Machine-learning estimates, not calculations

When a film of bcc Cr (110) on orthorhombic Ba2PdF6 (100) is calculated with ML-r²SCAN+rVV10 (remark: this method failed a lab check: work of separation), the interface separation energy is 1.24 J/m².
We ran ML-r²SCAN+rVV10 on a film of rhombohedral MoB2 (10-14) on orthorhombic Ag2SeO4 (001) (remark: this method failed a lab check: work of separation) and found that its interface separation energy is 2.04 J/m².
We ran ML-r²SCAN+rVV10 on a film of bcc Cs (100) on B32 LiGa (100) and found that its interface separation energy is 0.54 J/m².
When a film of cubic Ir3Ge7 (100) on hexagonal YSi2 (10-10) is calculated with ML-r²SCAN+rVV10, the interface separation energy is 1.89 J/m².
When a film of tetragonal VNi3 (001) on α-GaGeTe (0001) is calculated with ML-r²SCAN+rVV10 (remark: this method failed a lab check: work of separation), the interface separation energy is 1.31 J/m².
We ran ML-r²SCAN+rVV10 on Pnma PtGe(001) on Pnma Co2Si(101) and found that its interface separation energy is 3.46 J/m².
We ran ML-r²SCAN+rVV10 on a film of tetragonal CuAlS2 (110) on cubic InAs (110) and found that its interface separation energy is 0.49 J/m².
When Fddd Sc2S3(001) on P2/c ScNbO4(110) is calculated with ML-r²SCAN+rVV10, the interface separation energy is 0.84 J/m².
We ran ML-r²SCAN+rVV10 on Cmcm AgCuS(001) on I4/mmm Bi2O2Te(101) and found that its interface separation energy is 0.55 J/m².
When Fm-3m NiO(100) on Pnma SrHfO3(010) is calculated with ML-r²SCAN+rVV10, the interface separation energy is 2.31 J/m².
We ran ML-r²SCAN+rVV10 on the Al (111)–WSi2 (001) interface (remark: this method has passed no lab check, and failed one on pairs that react) and found that its work of interfacial separation per unit area is 2.51 J/m².
We ran ML-r²SCAN+rVV10 on a film of hexagonal Sr (0001) on rhombohedral LiPb (11-20) and found that its interface separation energy is 1.18 J/m².
We ran ML-r²SCAN+rVV10 on Y(0001) on CoSi2(111) (fluorite structure) (remark: this method has passed no lab check, and failed one on pairs that react) and found that its work of interfacial separation per unit area is 3.89 J/m².
We ran ML-r²SCAN+rVV10 on Fd-3m ZrMo2(100) on P63/mmc Tc(10-11) and found that its interface separation energy is 5.32 J/m².
We ran ML-r²SCAN+rVV10 on I41/amd Sn(101) on I4/m Ta4N5(100) and found that its interface separation energy is 1.74 J/m².
When a film of 1T-PtTe2 (0001) on orthorhombic Mo2C (101) is calculated with ML-r²SCAN+rVV10, the interface separation energy is 2.12 J/m².